Estimated by a model fitted to DFT

1. I-42m V3S(100) on F-43m AgI(100): ML-predicted r²SCAN+rVV10 (remark: this method failed a lab check: work of separation) ideal work of separation (W_sep) 1.43 J m⁻²
2. tetragonal In(110)/cubic Ba3SnO(100) interface: ML-predicted r²SCAN+rVV10 ideal work of separation (W_sep) 1.38 J m⁻²
3. Pnma YF3(010) on P21/c As2Se3(010): ML-predicted r²SCAN+rVV10 ideal work of separation (W_sep) 0.26 J m⁻²
4. cubic Cs(110)/cubic FeNi3(110) interface: ML-predicted r²SCAN+rVV10 ideal work of separation (W_sep) 0.96 J m⁻²
5. cubic PdCu3(100)/cubic VN(100) interface: ML-predicted r²SCAN+rVV10 ideal work of separation (W_sep) 1.99 J m⁻²
6. tetragonal HfSiS(001)/orthorhombic ZrGe(010) interface: ML-predicted r²SCAN+rVV10 ideal work of separation (W_sep) 1.29 J m⁻²
7. TiSi2(010) [Fddd]/orthorhombic ScSi(111) interface: ML-predicted r²SCAN+rVV10 ideal work of separation (W_sep) 2.22 J m⁻²
8. tetragonal Zr5Te4(110)/orthorhombic TlF3(010) interface: ML-predicted r²SCAN+rVV10 (remark: this method failed a lab check: work of separation) ideal work of separation (W_sep) 3.78 J m⁻²
9. tetragonal Y2BiO2(101)/orthorhombic WTe2(001) interface: ML-predicted r²SCAN+rVV10 ideal work of separation (W_sep) 0.65 J m⁻²
10. R32 Ni3S2(10-11) on P-1 Nb2Se9(001): ML-predicted r²SCAN+rVV10 (remark: this method failed a lab check: work of separation) ideal work of separation (W_sep) 0.79 J m⁻²
11. cubic Li(100)/orthorhombic K2S3(010) interface: ML-predicted r²SCAN+rVV10 (remark: this method failed a lab check: work of separation) ideal work of separation (W_sep) 1.71 J m⁻²
12. cubic PrMg(110)/rhombohedral KErTe2(10-14) interface: ML-predicted r²SCAN+rVV10 (remark: this method failed a lab check: work of separation) ideal work of separation (W_sep) 0.98 J m⁻²
13. cubic CoSi(111)/hexagonal Pd2Si(10-10) interface: ML-predicted r²SCAN+rVV10 ideal work of separation (W_sep) 3.67 J m⁻²
14. cubic Nb3Pt(111)/cubic La(111) interface: ML-predicted r²SCAN+rVV10 ideal work of separation (W_sep) 3.27 J m⁻²
15. interface between Zn(0001) and RuO2(100): ML-predicted r²SCAN+rVV10 (remark: this method has passed no lab check, and failed one on pairs that react) separation work 1.63 J m⁻²
16. hexagonal Cr2AlC(0001)/GaSe(0001) [P-6m2] interface: ML-predicted r²SCAN+rVV10 (remark: this method failed a lab check: work of separation) ideal work of separation (W_sep) 1.42 J m⁻²